Surrogate-model predictions

cubic Ba3SnO (110)/rhombohedral Bi2GeTe4 (0001) junction | surrogate r2SCAN+rVV10 (remark: this method failed a lab check: work of separation) | work of separation W_sep: 0.81 J/m2
Im-3m Li(100) on Cmc21 K2S3(010) | surrogate r2SCAN+rVV10 (remark: this method failed a lab check: work of separation) | work of separation W_sep: 1.71 J/m2
hexagonal WC (11-20)/orthorhombic ScGe2 (010) junction | surrogate r2SCAN+rVV10 | work of separation W_sep: 3.19 J/m2
Fm-3m Cu(111) on R-3m KNdS2(0001) | surrogate r2SCAN+rVV10 (remark: this method failed a lab check: work of separation) | work of separation W_sep: 0.41 J/m2
orthorhombic CaAg (001)/orthorhombic ScGe (010) junction | surrogate r2SCAN+rVV10 | work of separation W_sep: 1.27 J/m2
trigonal CdAs2O6 (10-10)/orthorhombic Si2CN4 (100) junction | surrogate r2SCAN+rVV10 | work of separation W_sep: 1.76 J/m2
hexagonal MoS2 (0001)/rhombohedral Ga2O3 (0001) junction | surrogate r2SCAN+rVV10 | work of separation W_sep: 0.44 J/m2
R-3m Ge4As2Te7(0001) on F-43m BeS(110) | surrogate r2SCAN+rVV10 | work of separation W_sep: 0.26 J/m2
cubic CoSi (100)/bcc Mo (110) junction | surrogate r2SCAN+rVV10 | work of separation W_sep: 4.52 J/m2
rhombohedral Sb (0001)/orthorhombic CsS (101) junction | surrogate r2SCAN+rVV10 (remark: this method failed a lab check: work of separation) | work of separation W_sep: 0.21 J/m2
tetragonal Ta2Si (112)/tetragonal TeO2 (101) junction | surrogate r2SCAN+rVV10 (remark: this method failed a lab check: work of separation) | work of separation W_sep: 3.79 J/m2
C2/m Nb6C5(021) on Pm-3m YB6(110) | surrogate r2SCAN+rVV10 | work of separation W_sep: 3.27 J/m2
trigonal Co2AlSi2 (01-11)/tetragonal RbN3 (001) junction | surrogate r2SCAN+rVV10 (remark: this method failed a lab check: work of separation) | work of separation W_sep: 0.72 J/m2
A15 Nb3Te (111)/hexagonal ZnS (0001)A [4H polytype] junction | surrogate r2SCAN+rVV10 (remark: this method failed a lab check: work of separation) | work of separation W_sep: 2.48 J/m2
4H SiC(0001)A on P63/mmc GaS(0001) | surrogate r2SCAN+rVV10 | work of separation W_sep: 1.11 J/m2
P4/mmm MnPt(110) on P4132 Ta3Al2C(110) | surrogate r2SCAN+rVV10 | work of separation W_sep: 3.67 J/m2